a-HfSiO4–Tl3Y interface; ML-r2SCAN (remark: a learned potential made the glass); work per unit area to separate the interface without relaxation 1.0 J/m²
LaRh(010)/BeSe(110) interface; ML-r2SCAN+rVV10 with HSE06 band edges (remark: this method failed a lab check); n-SBH 1.0 eV
amorphous Ni79H12P9; ML-r2SCAN (remark: a learned potential made the glass); dens. 8.2 g cm⁻³
CuAu3(100)/Na2S(111) interface; ML-r2SCAN+rVV10 with HSE06 band edges (remark: this method failed a lab check); n-SBH 1.1 eV
Li3NbO4 (I-42m); ML-r2SCAN; heat of formation -2.6 eV/atom
RbHfMn2ICl8 (P21/m), at 300 K; ML-r2SCAN+U+rVV10; isotopically pure lattice thermal conductivity 0.5 W/m·K
PbBeS2 (I4/mcm); ML-r2SCAN; static relative permittivity 59
Hf2Ni2GaBi (I-42d); ML-r2SCAN; electron effective mass m* 0.6 m_e
Ti6O(0 0 1) surface (P-1); ML-r2SCAN; workfunction 4.0 eV
Ga2Sn5Bi2 (C2/m); ML-r2SCAN+rVV10; intraband plasma frequency 5.7 eV
Sc2VN3 (Immm); ML-r2SCAN; intraband plasma frequency 2.3 eV
CaCd6Te6S2 (Cc); ML-r2SCAN+rVV10; bulk elastic modulus 38 GPa
BaS8(1 1 0) surface (C2/c); ML-r2SCAN+rVV10; E_surf 0.2 J/m²
a-SiO2–Ru3Si interface; ML-r2SCAN (remark: a learned potential made the glass; this method failed a lab check); effective work function (EWF) 4.5 eV
RbSbOSe (Cc), N_{O} center; ML-r2SCAN with HSE06 band edges (remark: further charges may be stable); donor level (1+/0) above Ev 0.3 eV
KRb2Ce2ThSe6 (P4mm); ML-HSE06; predicted Eg 0.3 eV